According to ML-r2SCAN, lanthanum boride (La3B2) (No. 6) has a shear modulus G of 16.4 GPa.
At the ML-r2SCAN level, In2CrTeO8 (No. 65) shows a bulk modulus of 191 GPa.
At the ML-r2SCAN level, Ti3Mo on amorphous HfO2 with 2 O/nm² between them (remark: a learned potential made the glass) shows a work per unit area to separate the interface without relaxation of 3.79 J m-2.
According to ML-r2SCAN+rVV10, amorphous Si0.967C0.033:H (9 at.% H, density 2.216 g/cm³) (remark: a learned potential made the glass) has a tensile modulus of 106 GPa.
At the ML-r2SCAN level, a neutral Ti vacancy in ZrTi7N8 (Fm-3m) (Ti-rich) shows a defect formation enthalpy ΔH_f of 2.68 eV.
According to ML-r2SCAN, an isolated Co impurity in Ti (No. 194) has a dissolution energy from the elemental solute of 0.61 eV.
According to ML-r2SCAN, Mn4CoRu3 intermetallic (No. 123) has a shear modulus G of 107 GPa.
At the ML-HSE06 level, nickel ruthenium selenide (NiRuSe4) (No. 14) shows a predicted E_gap of 1.09 eV.
According to ML-r2SCAN with HSE06 band edges, the point defect Vac_Ni in NiGe2O6 (No. 58) (defect formation energy minimized over growth conditions) (remark: further charges may be stable) has a defect formation energy at mid-gap of 6.57 eV.
According to ML-DD-r2SCANH with spin-orbit coupling, rubidium sodium copper sulfide (RbNaCu6S4) (No. 166) has a predicted E_gap of 2.50 eV.
According to ML-r2SCAN+rVV10, yttrium scandium germanide (YScGe2) (No. 38) has a shear modulus G of 62 GPa.
At the ML-r2SCAN and r2SCAN+rVV10 level, silver copper indium telluride (Ag3CuIn4Te8) (No. 81) shows a static k value of 12.9.
At the ML-r2SCAN+rVV10 level, amorphous Ni79Sc21 oxide (remark: a learned potential made the glass) shows a volumetric mass density of 5.19 g/cm3.
According to ML-r2SCAN, CaLa3Co4Al8 intermetallic (No. 123) has a shear modulus G of 43.9 GPa.
According to ML-r2SCAN, ErAu2 on a 4H-SiC(0001) substrate has an areal energy density of the interface of 1.80 J m-2.
At the ML-r2SCAN level, ZrP2O7 (Pa-3) shows a bulk modulus of 127 GPa.
According to ML-PBEsol, AlVCr3GaCu11 (No. 69) has a bulk modulus of 167 GPa.
According to ML-r2SCAN+rVV10 with HSE06 band edges, Immm Ti3B4(001) on R-3m NaTmS2(10-14) (remark: this method failed a lab check; 4f levels left out) has a barrier height Φ_Bn of 0.29 eV.
At the ML-RPBE level, the (101) surface of Ba2Pd2Ga (I4/mmm) shows a *CH3 adsorption energy ΔE from RPBE of 0.70 eV.
At the ML-DD-RSH-CAM level, the point defect Si_Ga in RuGa2 intermetallic (No. 70) (remark: further charges may be stable) shows a (+1/0) level relative to the valence band maximum of 0.52 eV.
According to ML-r2SCAN+rVV10 with HSE06 band edges, the point defect La_Hg in ordered Hg0.5Cd0.5S (No. 31) (remark: further charges may be stable) has a (+1/0) level relative to the valence band maximum of 1.20 eV.
According to ML-r2SCAN with HSE06 band edges, F on O's site in SrY2O4 (Cmcm) (remark: further charges may be stable) has a (+1/0) level relative to the valence band maximum of 4.67 eV.
According to ML-r2SCAN, PtHf on amorphous Al2O3 (remark: a learned potential made the glass) has a work per unit area to separate the interface without relaxation of 2.97 J m-2.
According to ML-r2SCAN with HSE06 band edges, C on P's site in RuSi4P4 (P1) (remark: further charges may be stable) has an acceptor ionization energy (0/-1) of 0.23 eV.